{"compound": "silicon lanthanum calcium boron oxynitride glass (La/(Si+La+Ca+B) = 0.15, Ca/(Si+La+Ca+B) = 0.15, B/(Si+La+Ca+B) = 0.11, N/(N+O) = 0.28)", "method": "ML-r2SCAN", "remark": "a learned potential made the glass", "low-frequency dielectric constant": 9.8}